Estimated by a model fitted to DFT

- film of cubic antiperovskite K3AuO (100) on tetragonal CaMoO4 (001): ML-predicted r²SCAN+rVV10 interfacial work of separation 0.42 J/m^2
- film of α-W (100) on tetragonal ThOSe (001): ML-predicted r²SCAN+rVV10 (remark: this method failed a lab check: work of separation) interfacial work of separation 1.78 J/m^2
- Sn (100)/tetragonal zirconia-structured ZrO2 (101) interface: ML-predicted r²SCAN+rVV10 (remark: this method failed a lab check: a work of adhesion's change between two substrates) interfacial work of separation 0.49 J/m^2
- film of trigonal Ni2In3 (0001) on hexagonal WS2 (0001): ML-predicted r²SCAN+rVV10 (remark: this method failed a lab check: work of separation) interfacial work of separation 0.46 J/m^2
- Sn(100) on Sn-ended Ti2SnC(0001) (211 MAX structure): ML-predicted r²SCAN+rVV10 (remark: this method has passed no lab check, and failed one on pairs that react) interfacial work of separation 1.42 J/m^2
- film of cubic Co2MnSi (211) on orthorhombic Ag3Sn (021): ML-predicted r²SCAN+rVV10 interfacial work of separation 2.51 J/m^2
- film of cubic MgS (100) on cubic SrTiO3 (100): ML-predicted r²SCAN+rVV10 interfacial work of separation 0.74 J/m^2
- film of tetragonal Pd4Se (110) on cubic PdCu3 (111): ML-predicted r²SCAN+rVV10 interfacial work of separation 3.16 J/m^2